{"compound": "BaMgBiCl", "space_group": "R-3m", "method": "ML-r2SCAN+rVV10", "bulk elastic modulus [GPa]": 31.9}